Estimated by a model fitted to DFT

ML-predicted HSE06 gives P on the Si sublattice next to a single Mn atom replacing C in 4H-SiC a binding energy (positive if they attract) (Fermi level at the valence band's top) of -0.63 eV.
estimated r2SCAN predicts that the S_O-V_O pair, q = -2 in polar orthorhombic HfO2 has a hopping barrier for long-range diffusion of 3.27 eV.